According to ML-DFT (r2SCAN), glassy In$_{21}$Al$_{10.9}$Zn$_{10.1}$O$_{58}$ (remark: a learned potential made the glass) has a static dielectric constant of 13.4.
According to ML-DFT (r2SCAN), K$_{6}$LuCdF$_{11}$ in #186 has a m$_{h}$* of 26.8 m_e.
According to ML-DD-RSH-CAM, the point defect V$_{\mathrm{O}}$ in Sc$_{2}$ZrO$_{5}$ in #9 (remark: further charges may be stable) has a (+1/0) CTL above the VBM of 5.28 eV.
At the ML-DFT (r2SCAN) level, Mg$_{8}$Ga$_{5}$Ag$_{2}$Sn$_{5}$ in #1 shows a Drude plasma frequency of 4.23 eV.
According to ML-DFT (r2SCAN), Be2SeS in P3m1 (at 300 K) has a lattice contribution to thermal conductivity in the isotopically pure limit of 88 W m⁻¹ K⁻¹.
According to ML-DFT (r2SCAN), amorphous Al56H33N11 at 1.426 g/cm³ (remark: a learned potential made the glass) has a static dielectric constant of 8.5.
At the ML-DFT (r2SCAN) level, the (210) surface of Lu5Al3 in I4/mcm shows a work function φ of 3.52 eV.
At the ML-r²SCAN+rVV10 with HSE06 band edges level, the ML arsenene/CoSi$_{2}$(110) interface (remark: this method failed a lab check) shows a Schottky barrier to the conduction band of 0.74 eV.
At the ML-r²SCAN+rVV10 level, glassy Si$_{13.7}$Ti$_{9.3}$Sr$_{8.5}$Al$_{5.6}$O$_{62.9}$ (remark: a learned potential made the glass) shows a Young's modulus of 74 GPa.
At the ML-hybrid DFT (HSE06) level, LiAlSi$_{2}$N$_{4}$ in #82 shows a predicted band-gap energy of 4.80 eV.
According to ML-HSE06+SOC, the In$_{0.25}$Ga$_{0.75}$As$_{0.375}$P$_{0.625}$/Al$_{0.6875}$Ga$_{0.3125}$As$_{0.0625}$P$_{0.9375}$ heterojunction, strained to GaP (001) (remark: this method failed a lab check) has a conduction-band offset (Al$_{0.6875}$Ga$_{0.3125}$As$_{0.0625}$P$_{0.9375}$ minus In$_{0.25}$Ga$_{0.75}$As$_{0.375}$P$_{0.625}$) of -0.31 eV.
At the ML-DD-RSH-CAM level, the point defect As$_{\mathrm{Se}}$ in Cu$_{2}$CdSiSeS$_{3}$ in #8 (remark: further charges may be stable) shows an acceptor ionization energy (0/−1) of 1.43 eV.
At the ML-r²SCAN+rVV10 level, Te$_{6}$H$_{2}$KN$_{3}$O$_{7}$ in #11 shows an elastic shear modulus of 14.8 GPa.
At the ML-DFT (r2SCAN) level, BaAgIn$_{2}$Si in #107 shows a heat of formation of -0.39 eV per atom.
According to ML-DFT (r2SCAN), SrMo$_{3}$O$_{10}$ in #14 has an optical dielectric constant calculated with r2SCAN of 4.38.
According to ML-r²SCAN+rVV10, cubic ZnS(110) with a t-ZrO$_{2}$(001) overlayer (remark: this method failed a lab check) has a work per unit area to separate the interface into two free surfaces of 0.69 J/m2.